formula, theory, remark, result
"junction between In₀.₁₂₅Ga₀.₈₇₅As₀.₆₈₇₅P₀.₃₁₂₅ and MgS₀.₉₃₇₅Se₀.₀₆₂₅, coherently strained to (001)-oriented GaAs", ML-HSE06 + spin-orbit coupling, this method failed a lab check, band offset VBM(In₀.₁₂₅Ga₀.₈₇₅As₀.₆₈₇₅P₀.₃₁₂₅) − VBM(MgS₀.₉₃₇₅Se₀.₀₆₂₅) 2.32 eV
"junction between In₀.₃₁₂₅Al₀.₅Ga₀.₁₈₇₅As and Zn₀.₃₇₅Cd₀.₆₂₅Se, coherently strained to (001)-oriented ZnTe", ML-HSE06 + spin-orbit coupling, this method failed a lab check, band offset VBM(In₀.₃₁₂₅Al₀.₅Ga₀.₁₈₇₅As) − VBM(Zn₀.₃₇₅Cd₀.₆₂₅Se) 0.70 eV
"junction between In₀.₅Al₀.₀₆₂₅Ga₀.₄₃₇₅As and In₀.₂₅Al₀.₇₅As, coherently strained to (001)-oriented AlAs₀.₂₅P₀.₇₅", ML-HSE06 + spin-orbit coupling, this method failed a lab check, band offset VBM(In₀.₅Al₀.₀₆₂₅Ga₀.₄₃₇₅As) − VBM(In₀.₂₅Al₀.₇₅As) 0.46 eV
"junction between AlAs and Ge₀.₉₃₇₅Sn₀.₀₆₂₅, coherently strained to (001)-oriented GaAs", ML-HSE06 + spin-orbit coupling, this method failed a lab check, band offset VBM(AlAs) − VBM(Ge₀.₉₃₇₅Sn₀.₀₆₂₅) -1.38 eV